crystal & symmetry & system & functional & remark & result \\
\hline
Be6Cd3Mn3Se4S8 & Cm & interstitial H & an ML model of the study of a defect (r2SCAN, against HSE06's band edges) & further charges may be stable & defect formation energy for a midgap Fermi level, minimized over the allowed atomic chemical potentials 1.77 eV \\
amorphous silicon lanthanum oxide (La/(Si+La) = 0.16) & - & - & ML-r2SCAN meta-GGA & a learned potential made the glass & formation energy -3.04 eV per atom \\
amorphous titanium hafnium oxide (Ti$_{0.64}$Hf$_{0.36}$O$_{2}$) & - & - & ML-r2SCAN with HSE06's shift & a learned potential made the glass; this method failed a lab check & estimated optical gap E$_{opt}$ from Tauc extrapolation 4.12 eV \\
cubic BP(110)/cubic InP(110) heterointerface & - & - & ML-r2SCAN+rVV10 with HSE06 band edges & - & E$_{v}$(BP) - E$_{v}$(InP) 0.43 eV \\
HgC$_{4}$F$_{6}$ & P$\bar{1}$ & fluorine on the mercury site, in the growth that favours it most & ML-r2SCAN with HSE06 band edges & further charges may be stable & formation energy with the Fermi level at midgap 1.17 eV \\
double-layer CrSe$_{2}$O$_{5}$(OH) & - & - & ML-r2SCAN+rVV10 & this method failed a lab check & work of separation 0.410 J m-2 \\
AlVMoO7 & P-1 & - & ML-r2SCAN+U & - & shear modulus 38.7 GPa \\
TiPdGe on CdS(0001) & - & - & ML-r2SCAN with HSE06 band edges & this method failed a lab check & Schottky barrier height for electrons -0.12 eV \\
TiGaN$_{2}$(0001) & P3m1 & - & ML-RPBE & - & H adsorption energy (RPBE) -0.58 eV \\
PuMg$_{2}$O$_{4}$ & Pbam & - & ML-r2SCAN meta-GGA & - & hole effective mass m$_{h}$* 7.4 m_0 \\
Cu$_{3}$PSe$_{2}$S$_{2}$ & Pmn2$_{1}$ & substitutional nickel impurity at the copper site & an ML model of the study of a defect (r2SCAN, against HSE06's band edges) & further charges may be stable & defect formation energy for a midgap Fermi level, minimized over the allowed atomic chemical potentials 0.78 eV \\
AlIn$_{2}$Zr(001) & I4/mmm & - & ML-r2SCAN meta-GGA & - & specific surface energy 1.19 J m-2 \\